LiInSn2P4 (space group I-4) / ML-r2SCAN+rVV10 (remark: without LO-TO splitting) / highest optical phonon frequency at Γ: 401 cm-1
SrLaNiTaO6 (space group Cm) / ML-DFT-r2SCAN (remark: without LO-TO splitting) / highest optical phonon frequency at Γ: 804 cm-1